At the ML-DFT (r2SCAN) level, La2Mg12Sn9Ge3 in Immm, #71 shows an elastic constant C44 of 26 GPa.

According to ML-r2SCAN+rVV10, Fr2CaHfS4 in Fddd, #70 has an estimated energy gap including spin-orbit interaction of 3.2 eV.

At the ML-r2SCAN+U level, Cr2AgNi3F12 in C2/m, #12 shows an estimated derivative of the band gap with respect to ln V of 0.5 eV.

At the ML-r2SCAN+rVV10 shifted to the HSE06 gap level, RbUOI4 in P2_1, #4 shows a static electronic birefringence of 0.12.

According to ML-r2SCAN+rVV10, Li4Mg2CdPd in Pmm2, #25 has a calculated density of 3.5 g/cm³.

According to ML-r2SCAN+U, Al2Cr2MoWO12 in P4_2nm, #102 (at a temperature of 300 K) has a frequency below which phonons contribute 90% of κL of 218 1/cm.

At the ML-DFT (r2SCAN) level, BaGa3In4 in P4/mmm, #123 shows a largest intraband plasma frequency of 5.7 eV.

At the ML-r2SCAN+rVV10 level, Zr3H3S2I3Br2 in P-62m shows a conduction-band density-of-states effective mass of 4 m0.

At the ML-DFT (r2SCAN) level, Ta16Ti11Os5 in Im-3m shows a Young's modulus of elasticity of 186 GPa.

At the ML-DFT (r2SCAN) level, MnCo8Si2Tc4B6W3 in C2, #5 shows an absorptive part ε2 of the interband dielectric function averaged from 800 to 2500 nm of 43.

According to ML-DFT (r2SCAN), LiBiW2O8 in I-4, #82 has a maximum e33 over all directions of 0.5 C/m2.

According to ML-DFT (r2SCAN), TiZr3Sn2C2 in P3m1, #156 has a longitudinal wave speed cL of 6.0 km s⁻¹.

At the ML-r2SCAN+rVV10 level, an orthorhombic Ca2Ga2O5 (010)/tetragonal copper indium telluride (110) junction shows a dipole potential step across the interface of -0.2 eV.

According to ML-DFT (r2SCAN), YThScSnN in P4/mmm, #123 has a reflectivity for light of wavelength 450 nm of 41 %.

At the ML-DFT (r2SCAN) level, Np15Mn4Fe5Pd12 in I4/mmm, #139 shows a modulus of the electron spin polarization P(EF) of 15 %.

According to ML-r2SCAN+U+rVV10, SrNiF4 in Pbam has a Young's modulus of elasticity of 89 GPa.